Surrogate-model predictions for known or invented materials

Task: estimate the ML-r2SCAN+rVV10 result for I41md NbAs(001) on Cmc21 Sr2Nb2O7(010) (remark: this method failed a lab check).
Answer: ideal work of separation (W_sep) 1.85 J m-2

Task: estimate the ML-r2SCAN+rVV10 result for a film of In(001) (I4/mmm) on Al4SiC4(10-10) (P63mc) (remark: this method failed a lab check).
Answer: ideal work of separation (W_sep) 1.63 J m-2

Task: estimate the ML-r2SCAN+rVV10 result for P63/mcm Ti5Si3(0001) on Pn-3m SiC2N4(111) (remark: this method failed a lab check).
Answer: ideal work of separation (W_sep) 2.33 J m-2

Q: What does ML-r2SCAN+rVV10 give for a film of GeO2(10-11) (P3121) on Ca4Bi2O(001) (I4/mmm) (remark: this method failed a lab check)?
A: The ideal work of separation (W_sep) is 1.73 J m-2.